Estimates from a network trained on simulations for real and hypothetical materials (not calculations):

[an ML model of a dielectric-dependent hybrid with spin–orbit coupling] junction between AgTaO3 and Ba0.5Ca0.5TiO3 grown on KNbO3(001) (remark: this method failed a lab check): VBM of AgTaO3 relative to Ba0.5Ca0.5TiO3 = 0.32 eV
[an ML model of a dielectric-dependent hybrid with spin–orbit coupling] junction between Ca0.5Pb0.5SnO3 and KTa0.75Nb0.25O3 grown on KTa0.25Nb0.75O3(001) (remark: this method failed a lab check): VBM of Ca0.5Pb0.5SnO3 relative to KTa0.75Nb0.25O3 = 0.72 eV
[an ML model of a dielectric-dependent hybrid with spin–orbit coupling] junction between SrHfO3 and LaScO3 grown on SrHfO3(001) (remark: this method failed a lab check): VBM of SrHfO3 relative to LaScO3 = -0.54 eV
[an ML model of a dielectric-dependent hybrid with spin–orbit coupling] junction between CaHfO3 and NaTa0.25Nb0.75O3 grown on PbZrO3(001) (remark: this method failed a lab check): VBM of CaHfO3 relative to NaTa0.25Nb0.75O3 = -0.64 eV
[an ML model of a dielectric-dependent hybrid with spin–orbit coupling] β-AlGaO3/β-Al0.75In0.5Ga0.75O3 on β-Al0.75In0.5Ga0.75O3(−201) (remark: this method failed a lab check): VBM of β-AlGaO3 relative to β-Al0.75In0.5Ga0.75O3 = -0.34 eV
[an ML model of a dielectric-dependent hybrid with spin–orbit coupling] junction between LaScO3 and NaTaO3 grown on K0.5Ag0.5TaO3(001) (remark: this method failed a lab check): VBM of LaScO3 relative to NaTaO3 = 0.12 eV
[an ML model of a dielectric-dependent hybrid with spin–orbit coupling] β-In0.25Al1.75O3/β-Ga2O3 on β-Al0.25Ga1.75O3(010) (remark: this method failed a lab check): VBM of β-In0.25Al1.75O3 relative to β-Ga2O3 = -0.23 eV
[an ML model of a dielectric-dependent hybrid with spin–orbit coupling] junction between β-Al0.5In0.25Ga1.25O3 and β-Al1.5In0.5O3 grown on β-AlGaO3(−201) (remark: this method failed a lab check): VBM of β-Al0.5In0.25Ga1.25O3 relative to β-Al1.5In0.5O3 = 0.19 eV